Values estimated by a neural network for known or invented materials (not first-principles results):

* HfMgN2 in No. 26, Al atom occupying a Hf lattice site (Al_Hf): an ML model of the study of a defect (r²SCAN, against HSE06's band edges) (remark: further charges may be stable) defect formation energy for a midgap Fermi level, minimized over the allowed atomic chemical potentials 1.44 eV
* ordered Mg0.5Hg0.25Cd0.25Se in No. 121, F atom occupying a Se lattice site (F_Se), at the chemical potential limit most favorable to the defect: ML-r²SCAN+rVV10 with HSE06 band edges (remark: further charges may be stable) energy of defect formation with the Fermi level at the gap centre 1.35 eV
* stannite Cu2MgSnS4, Al atom occupying a Mg lattice site (Al_Mg), at the chemical potential limit most favorable to the defect: ML-r²SCAN with HSE06 band edges (remark: further charges may be stable) energy of defect formation with the Fermi level at the gap centre 0.36 eV
* Bi2Se2S in R3m, Zn on Bi's site, in the growth that favours it most: ML-r²SCAN+rVV10 with HSE06 band edges (remark: further charges may be stable) energy of defect formation with the Fermi level at the gap centre 0.79 eV
* V2O5 in No. 62, C atom occupying an O lattice site (C_O), at the chemical potential limit most favorable to the defect: ML-r²SCAN+rVV10 with HSE06 band edges (remark: further charges may be stable) energy of defect formation with the Fermi level at the gap centre 3.16 eV
* Mg6Ta2Cd3Te8S3 in No. 36, interstitial O atom (O_i): an ML model of the study of a defect (r²SCAN+rVV10, against HSE06's band edges) (remark: further charges may be stable) defect formation energy for a midgap Fermi level, minimized over the allowed atomic chemical potentials 2.02 eV
* ZnSe in No. 216, Eu atom occupying a Zn lattice site (Eu_Zn), at the chemical potential limit most favorable to the defect: ML-r²SCAN with HSE06 band edges (remark: further charges may be stable) energy of defect formation with the Fermi level at the gap centre 1.78 eV
* ScInTeSeO in No. 2, Se-on-Sc antisite (Se_Sc), at the chemical potential limit most favorable to the defect: ML-r²SCAN+rVV10 with HSE06 band edges (remark: further charges may be stable) energy of defect formation with the Fermi level at the gap centre 2.32 eV
* Mg2BrF3 in R-3m, F vacancy, in the growth that favours it most: ML-r²SCAN+rVV10 with HSE06 band edges (remark: further charges may be stable) energy of defect formation with the Fermi level at the gap centre 0.40 eV
* Si2ON2 in No. 36, interstitial Se atom (Se_i): an ML model of the study of a defect (r²SCAN, against HSE06's band edges) (remark: further charges may be stable) defect formation energy for a midgap Fermi level, minimized over the allowed atomic chemical potentials 4.80 eV
* MgAs2 in No. 14, Ge atom occupying an As lattice site (Ge_As), at the chemical potential limit most favorable to the defect: ML-r²SCAN with HSE06 band edges (remark: further charges may be stable) energy of defect formation with the Fermi level at the gap centre 1.18 eV
* CdS in F-43m, F on S's site, in the growth that favours it most: ML-r²SCAN with HSE06 band edges (remark: further charges may be stable) energy of defect formation with the Fermi level at the gap centre 0.42 eV
* ordered ZnSnAs1.5P0.5 in No. 5, Al atom occupying a Sn lattice site (Al_Sn), at the chemical potential limit most favorable to the defect: ML-r²SCAN+rVV10 with HSE06 band edges (remark: further charges may be stable) energy of defect formation with the Fermi level at the gap centre 0.17 eV
* Ra2YO3Cl in No. 129, Sn atom occupying an Y lattice site (Sn_Y), at the chemical potential limit most favorable to the defect: ML-r²SCAN with HSE06 band edges (remark: further charges may be stable) energy of defect formation with the Fermi level at the gap centre 0.23 eV
* LaBiMoO6 in No. 2, interstitial H atom (H_i), at the chemical potential limit most favorable to the defect: ML-r²SCAN with HSE06 band edges (remark: further charges may be stable) energy of defect formation with the Fermi level at the gap centre 0.16 eV
* BiAuSeS in No. 160, Au self-interstitial (Au_i), at the chemical potential limit most favorable to the defect: ML-r²SCAN+rVV10 with HSE06 band edges (remark: further charges may be stable) energy of defect formation with the Fermi level at the gap centre 0.62 eV
* ScGa2N3 in No. 139, Be atom occupying a Ga lattice site (Be_Ga): an ML model of the study of a defect (r²SCAN, against HSE06's band edges, with one trapped carrier's self-interaction removed) (remark: further charges may be stable) defect formation energy for a midgap Fermi level, minimized over the allowed atomic chemical potentials 1.11 eV
* Be7GeN6 in No. 21, N vacancy (V_N), at the chemical potential limit most favorable to the defect: ML-r²SCAN with HSE06 band edges (remark: further charges may be stable) energy of defect formation with the Fermi level at the gap centre 2.39 eV
* Zr2RuPdBi2 in I-42d, Zr vacancy, in the growth that favours it most: ML-r²SCAN with HSE06 band edges (remark: further charges may be stable) energy of defect formation with the Fermi level at the gap centre 2.26 eV
* Li3Ga3Te4Se2 in No. 5, Ga vacancy (V_Ga), at the chemical potential limit most favorable to the defect: ML-r²SCAN+rVV10 with HSE06 band edges (remark: further charges may be stable) energy of defect formation with the Fermi level at the gap centre 1.80 eV
* Zn5P2Se2 in No. 115, P self-interstitial (P_i), at the chemical potential limit most favorable to the defect: ML-r²SCAN+rVV10 with HSE06 band edges (remark: further charges may be stable) energy of defect formation with the Fermi level at the gap centre 2.32 eV
* Cd3BeTe4 in No. 121, Mg atom occupying a Be lattice site (Mg_Be), at the chemical potential limit most favorable to the defect: ML-r²SCAN+rVV10 with HSE06 band edges (remark: further charges may be stable) energy of defect formation with the Fermi level at the gap centre 0.02 eV
* MgGeO3 in No. 148, Mg vacancy (V_Mg): an ML model of the study of a defect (r²SCAN, against HSE06's band edges, with one trapped carrier's self-interaction removed) (remark: further charges may be stable) defect formation energy for a midgap Fermi level, minimized over the allowed atomic chemical potentials 2.07 eV
* InSe in No. 12, I atom occupying a Se lattice site (I_Se), at the chemical potential limit most favorable to the defect: ML-r²SCAN+rVV10 with HSE06 band edges (remark: further charges may be stable) energy of defect formation with the Fermi level at the gap centre 0.53 eV
* ZnBe3Se4 in P-43m, Al on Zn's site, in the growth that favours it most: ML-r²SCAN with HSE06 band edges (remark: further charges may be stable) energy of defect formation with the Fermi level at the gap centre 0.15 eV
* Ba2Al2Te5 in No. 166, Al self-interstitial (Al_i), at the chemical potential limit most favorable to the defect: ML-r²SCAN with HSE06 band edges (remark: further charges may be stable) energy of defect formation with the Fermi level at the gap centre 0.96 eV
* La5O2NS4 in No. 12, Sb atom occupying a S lattice site (Sb_S), at the chemical potential limit most favorable to the defect: ML-r²SCAN with HSE06 band edges (remark: further charges may be stable) energy of defect formation with the Fermi level at the gap centre 1.29 eV
* RaFe2Si2O8 in No. 15, N atom occupying a Si lattice site (N_Si), at the chemical potential limit most favorable to the defect: ML-r²SCAN with HSE06 band edges (remark: further charges may be stable) energy of defect formation with the Fermi level at the gap centre 5.06 eV
* α-La2W2O9, interstitial Zn atom (Zn_i): an ML model of the study of a defect (r²SCAN, against HSE06's band edges, with one trapped carrier's self-interaction removed) (remark: further charges may be stable) defect formation energy for a midgap Fermi level, minimized over the allowed atomic chemical potentials -1.02 eV
* BaB2Se4 in Cccm, Si on B's site, in the growth that favours it most: ML-r²SCAN+rVV10 with HSE06 band edges (remark: further charges may be stable) energy of defect formation with the Fermi level at the gap centre 1.19 eV
* La3ThMgAgO8 in No. 161, O vacancy (V_O), at the chemical potential limit most favorable to the defect: ML-r²SCAN with HSE06 band edges (remark: further charges may be stable) energy of defect formation with the Fermi level at the gap centre 3.12 eV
* AgInO2 in Pna21, Gd on Ag's site, in the growth that favours it most: ML-r²SCAN with HSE06 band edges (remark: further charges may be stable) energy of defect formation with the Fermi level at the gap centre 0.00 eV